| compound | functional | shortest distance across the interface [Å] |
|---|---|---|
| Fm-3m Au(100) on Pnnm RuAs2(010) | ML-r2SCAN+rVV10 | 2.49 |
| cubic Fe(110) on a L12 NbRh$_3$(110) substrate | ML-r2SCAN+rVV10 | 2.43 |